Estimates for ideal, clean interfaces

Calculations on Cmcm ZrSi2(021) on Pnma Ca2Sn(100) with estimated r2SCAN+rVV10 (remark: this method failed a lab check: work of separation) yield a work of separation (WoS) of 1.2 J/m2.
With estimated r2SCAN+rVV10, we obtain for the ThRh$_{3}$ (100)/SnO (001) interface (remark: this method failed a lab check: work of separation) a work of separation (WoS) of 2.4 J/m2.
Calculations on I4/mcm W5Si3(101) on Fd-3m LaRh2(111) with estimated r2SCAN+rVV10 yield a work of separation (WoS) of 3.5 J/m2.
Calculations on the LaCuO$_{2}$ (01-12)/FeAs$_{2}$ (101) interface with estimated r2SCAN+rVV10 yield a work of separation (WoS) of 0.9 J/m2.
With estimated r2SCAN+rVV10, we obtain for the TaRu (110)/ZnWO$_{4}$ (111) interface (remark: this method failed a lab check: work of separation) a work of separation (WoS) of 2.4 J/m2.
With estimated r2SCAN+rVV10, we obtain for the Pb (001)–δ-MoN-type MoN (0001) interface (remark: this method has passed no lab check, and failed one on pairs that react) an interfacial cleavage energy of 1.4 J/m2.
Calculations on the Cr (110)–rock salt-type VN (001) interface with estimated r2SCAN+rVV10 (remark: this method has passed no lab check, and failed one on pairs that react) yield an interfacial cleavage energy of 3.2 J/m2.
With estimated r2SCAN+rVV10, we obtain for the AgMg (110)–orthorhombic perovskite-type NaTaO$_{3}$ (010) interface (remark: this method failed a lab check: a work of adhesion's change between two substrates) an interfacial cleavage energy of 0.7 J/m2.
Calculations on Pm-3m KTaO3(110) on Fm-3m SnTe(110) with estimated r2SCAN+rVV10 yield a work of separation (WoS) of 0.5 J/m2.
Calculations on the Bi$_{2}$O$_{2}$Te (112)/Sr$_{3}$P$_{2}$O$_{8}$ (01-12) interface with estimated r2SCAN+rVV10 yield a work of separation (WoS) of 1.2 J/m2.
Calculations on the PtSn (10-10)/Hf$_{5}$Si$_{3}$ (10-10) interface with estimated r2SCAN+rVV10 yield a work of separation (WoS) of 3.2 J/m2.
Calculations on the Zr (0001)/ZnPdF$_{6}$ (0001) interface with estimated r2SCAN+rVV10 (remark: this method failed a lab check: work of separation) yield a work of separation (WoS) of 8.1 J/m2.
With estimated r2SCAN+rVV10, we obtain for the Pd (111)–WSi-terminated W5Si3-type W$_{5}$Si$_{3}$ (110) interface (remark: this method has passed no lab check, and failed one on pairs that react) an interfacial cleavage energy of 4.8 J/m2.
With estimated r2SCAN+rVV10, we obtain for the Er$_{2}$O$_{2}$Se (0001)/SiO$_{2}$ (101) [P4$_{1}$2$_{1}$2] interface a work of separation (WoS) of 2.3 J/m2.
Calculations on the Pt (100)/PrHg (110) interface with estimated r2SCAN+rVV10 yield a work of separation (WoS) of 4.2 J/m2.
Calculations on the Ti$_{2}$AlN (10-10)/ScAs (100) interface with estimated r2SCAN+rVV10 yield a work of separation (WoS) of 1.2 J/m2.
Calculations on the Ba$_{3}$TiS$_{5}$ (001)/LaSeF (10-10) interface with estimated r2SCAN+rVV10 yield a work of separation (WoS) of 0.9 J/m2.
Calculations on the CaAg (111)/VN (100) interface with estimated r2SCAN+rVV10 yield a work of separation (WoS) of 1.4 J/m2.
With estimated r2SCAN+rVV10, we obtain for the Nb (110)/PrHg (110) interface a work of separation (WoS) of 2.5 J/m2.
With estimated r2SCAN+rVV10, we obtain for the LiPd (10-10)/Mo (100) interface a work of separation (WoS) of 3.5 J/m2.
Calculations on the Cr (100)/TlF$_{3}$ (010) interface with estimated r2SCAN+rVV10 (remark: this method failed a lab check: work of separation) yield a work of separation (WoS) of 5.6 J/m2.
With estimated r2SCAN+rVV10, we obtain for the ThN (111)/Ni$_{3}$S$_{2}$ (21-31) interface a work of separation (WoS) of 3.4 J/m2.
Calculations on the Pt (111)–N-terminated antiperovskite-type Ti$_{3}$AlN (001) interface with estimated r2SCAN+rVV10 (remark: this method has passed no lab check, and failed one on pairs that react) yield an interfacial cleavage energy of 4.5 J/m2.
Calculations on the Ag$_{2}$SO$_{4}$ (011)/orthorhombic SrZrO$_{3}$ (001) interface with estimated r2SCAN+rVV10 yield a work of separation (WoS) of 1.4 J/m2.
With estimated r2SCAN+rVV10, we obtain for Pm-3m TaIr3(111) on Fm-3m SrF2(111) (remark: this method failed a lab check: work of separation) a work of separation (WoS) of 0.7 J/m2.
With estimated r2SCAN+rVV10, we obtain for the CrB (111)/Sr$_{4}$As$_{2}$O (001) interface (remark: this method failed a lab check: work of separation) a work of separation (WoS) of 1.2 J/m2.
With estimated r2SCAN+rVV10, we obtain for the WSi$_{2}$ (110)/PaIr$_{3}$ (110) interface a work of separation (WoS) of 5.1 J/m2.
Calculations on the Ag (100)/NbB (010) interface with estimated r2SCAN+rVV10 yield a work of separation (WoS) of 2.8 J/m2.
With estimated r2SCAN+rVV10, we obtain for the WP$_{2}$ (111)/YGe$_{3}$ (021) interface a work of separation (WoS) of 2 J/m2.
Calculations on the ZrSiSe (001)/HfMo$_{2}$ (100) interface with estimated r2SCAN+rVV10 yield a work of separation (WoS) of 2.5 J/m2.
Calculations on the CuPd (110)–scheelite-type SrMoO$_{4}$ (112) interface with estimated r2SCAN+rVV10 (remark: this method failed a lab check: a work of adhesion's change between two substrates) yield an interfacial cleavage energy of 0.8 J/m2.
Calculations on the Co$_{2}$FeAl (110)/δ-NbN (100) interface with estimated r2SCAN+rVV10 yield a work of separation (WoS) of 2.7 J/m2.